Q: What does ML-r2SCAN+rVV10 with HSE06 band edges give for MoP2 (021) on LiAlSi (110) (remark: this method failed a lab check)?
A: The Ec − EF at the interface is 0.12 eV.

Task: estimate the ML-DFT-r2SCAN result for a-SiO2/a-HfO2 (oxide layer: 50% Sc + 50% Nb) (remark: a learned potential made the glass; this method failed a lab check; the HfO2 is largely crystalline).
Answer: Vt shift -0.106 V

Q: What does ML-DFT-r2SCAN give for orthorhombic ordered Hf0.5Ti0.5Au (Pmmm, No. 47)?
A: The modulus of rigidity (G) is 53 GPa.

Task: estimate the ML-DFT-r2SCAN result for a dilute Ga dopant in face-centered cubic Al.
Answer: solution enthalpy referenced to the pure solute element 0.30 eV

Q: What does ML-DFT-r2SCAN give for Ni with As in solid solution (500 K)?
A: The GB segregation free energy is -0.65 eV.

Q: What does ML-r2SCAN+rVV10, from the Fermi surface give for monoclinic Fr2Sb3Te6 (C2/m, No. 12)?
A: The direction-averaged plasma frequency is 1.81 eV.

Task: estimate the ML-r2SCAN+U result for triclinic HfV3O6 (1 -1 0) (P1, No. 1).
Answer: ionization potential (IP) 4.02 eV

Task: estimate the ML-r2SCAN+rVV10 with HSE06 band edges result for WSi2 (001) on LiC (011) (remark: this method failed a lab check).
Answer: Ec − EF at the interface 1.00 eV

Q: What does ML-DFT-r2SCAN give for tetragonal NaAlS2 (I-42d, No. 122)?
A: The high-frequency dielectric constant is 3.75.

Q: What does ML-DFT-r2SCAN give for Ni with Ge in solid solution (850 K)?
A: The GB segregation free energy is -0.36 eV.

Q: What does ML-r2SCAN with HSE06 band edges give for Ni3B in contact with 6H-SiC (0001) (remark: this method failed a lab check)?
A: The Ec − EF at the interface is 1.16 eV.

Task: estimate the ML-r2SCAN+rVV10 result for monoclinic Cs2RbH9C12Cl12O12 (P21/m, No. 11).
Answer: predicted energy gap 4.27 eV